{"compound": "triclinic B12H8MnN2Se3Sn", "space_group": "P-1", "method": "ML-DFT-HSE06", "predicted E_g [eV]": 2.47}
{"compound": "LiW6Se8", "space_group": "R-3", "method": "ML-DFT-HSE06", "predicted E_g [eV]": 0.00}
{"compound": "orthorhombic Sn3TiSb5", "space_group": "Cmmm", "method": "ML-DFT-HSE06", "predicted E_g [eV]": 0.00}
{"compound": "orthorhombic BeTiLi2GeO6", "space_group": "C2221", "method": "ML-DD-r2SCANH with spin-orbit coupling", "predicted E_g [eV]": 7.09}
{"compound": "cubic Cu3Nb2RbTe6", "space_group": "P-43m", "method": "ML-DFT-HSE06", "predicted E_g [eV]": 1.41}
{"compound": "monoclinic LaS2", "space_group": "C2/m", "method": "ML-HSE06+D3", "predicted E_g [eV]": 2.60}
{"compound": "Ho5BeS4", "space_group": "I4/m", "method": "ML-DFT-HSE06", "remark": "4f levels left out", "predicted E_g [eV]": 0.00}
{"compound": "monoclinic MgCd2TeO6", "space_group": "P21/c", "method": "ML-HSEsol", "predicted E_g [eV]": 3.36}
{"compound": "tetragonal ordered K0.5Na0.5SbO3", "space_group": "P4/mmm", "method": "ML-DFT-HSE06", "predicted E_g [eV]": 1.97}
{"compound": "monoclinic ordered Sr1.875Ca0.125CuO3", "space_group": "C2", "method": "ML-DFT-HSE06", "predicted E_g [eV]": 3.03}
{"compound": "orthorhombic KBa6Ga22Ge2Au8", "space_group": "Immm", "method": "ML-DFT-HSE06", "predicted E_g [eV]": 0.00}
{"compound": "orthorhombic Pt24MgPb7O48", "space_group": "Cmmm", "method": "ML-DFT-HSE06", "predicted E_g [eV]": 0.60}
{"compound": "tetragonal WCu4O5", "space_group": "P4/nmm", "method": "ML-GW (G0W0@r2SCAN)", "predicted E_g [eV]": 0.88}
{"compound": "rhombohedral CaSTiO3", "space_group": "R3c", "method": "ML-DD-r2SCANH with spin-orbit coupling", "predicted E_g [eV]": 3.01}
{"compound": "cubic Cd4OS3", "space_group": "P-43m", "method": "ML-DD-RSH-CAM with spin-orbit coupling", "predicted E_g [eV]": 2.08}
{"compound": "monoclinic HfYNaS4", "space_group": "P2/m", "method": "ML-DFT-HSE06", "predicted E_g [eV]": 2.29}